# Neural-network predictions for possibly hypothetical materials

ML-r2SCAN, quasi-harmonic to first order run on Zr24Ta6Si21Ge5 in #22 finished: αV/3 at 300 K (r2SCAN) = 7.5 ×10⁻⁶ K⁻¹
ML-r²SCAN run on Y8Al3ZnIn in #71 finished: intrinsic resistivity at 300 K = 149 uOhm cm
ML-r2SCAN and PBEsol+U run on Sb2N4O9 in #85 finished: ε_inf = 3.75
ML-r²SCAN run on Er2HgS4 in #62 finished: high-frequency dielectric constant ε∞ (r2SCAN) = 6.13